According to ML-DFT (r2SCAN), Hf9TiCu8Mo2Pt4 (P4mm, no. 99) has an ε2^inter(1.25 eV) of 22.9. According to ML-DFT (r2SCAN), Hf6Ru5Rh (Immm, no. 71) has an ε2^inter(1.25 eV) of 23.4. According to ML-r2SCAN+rVV10, CaBeSi (P4/nmm, no. 129) has an ε2^inter(1.25 eV) of 3.13. At the ML-DFT (r2SCAN) level, TiZr3Mo8 (R3m, no. 160) shows an ε2^inter(1.25 eV) of 43.8. At the ML-DFT (r2SCAN) level, Ba2CuAl2 (C2/m, no. 12) shows an ε2^inter(1.25 eV) of 21.1. According to ML-DFT (r2SCAN), Dy4Au3In (Pmm2) has an ε2^inter(1.25 eV) of 27.5. According to ML-r2SCAN+rVV10, Sr2Al7CuTe4Pd3 (Pm) has an ε2^inter(1.25 eV) of 12.2. At the ML-DFT (r2SCAN) level, YbHoMn2 (Ima2, no. 46) shows an ε2^inter(1.25 eV) of 26.8. At the ML-DFT (r2SCAN) level, TiW2MgN2 (P63/mmc, no. 194) shows an ε2^inter(1.25 eV) of 24.4. According to ML-DFT (r2SCAN), LaZn9Si2 (I41/amd) has an ε2^inter(1.25 eV) of 51.1. At the ML-DFT (r2SCAN) level, Na2IrN (P3112, no. 151) shows an ε2^inter(1.25 eV) of 7.6. According to ML-DFT (r2SCAN), CaRu4Ga6 (I-42m, no. 121) has an ε2^inter(1.25 eV) of 31.1.